Surrogate-model predictions

monoclinic HfO2 [P21/c], Sc on Hf's site next to interstitial N by ML-HSE -> E_b (isolated defects minus complex) for Fermi level at the host's own trapped hole's level 0.79 eV
4H-SiC, Sn_{C}–Fe_{i} by surrogate HSE -> E_b (isolated defects minus complex) for Sn_{C}^0 + Fe_{i}^1+ ⇌ (Sn_{C}–Fe_{i})^1+ 0.31 eV
monoclinic ZrO2, W_{Zr}–Ni_{i} by ML-predicted HSE (remark: shallow levels aren't counted) -> (1−/2−) charge transition level below the CBM 0.33 eV
β-Ga2O3 [C2/m], Ti on Ga's site next to interstitial Ga by surrogate HSE -> E_b (isolated defects minus complex) for Ti_{Ga}^1+ + Ga_{i}^3+ ⇌ (Ti_{Ga}–Ga_{i})^4+ -0.92 eV
alpha-Al2O3 [R-3c], interstitial F next to interstitial N by estimated HSE (remark: shallow levels aren't counted) -> (1+/0) charge transition level above the VBM 2.03 eV
Si, Ag_{Si}–Si_{i} by ML-HSE -> E_b (isolated defects minus complex) for Ag_{Si}^0 + Si_{i}^0 ⇌ (Ag_{Si}–Si_{i})^0 3.09 eV